Hg0.1875Cd0.8125S0.875Te0.125/Al0.9375Ga0.0625Sb heterostructure, pseudomorphic on InAs(110) by ML-HSE06 + spin-orbit coupling (remark: this method failed a lab check) => conduction-band offset (second layer minus the first layer) 1.33 eV
gallium arsenide/In0.0625Al0.875Ga0.0625As heterostructure, pseudomorphic on Ge(110) by ML-HSE06 + spin-orbit coupling (remark: this method failed a lab check) => conduction-band offset (second layer minus the first layer) 0.12 eV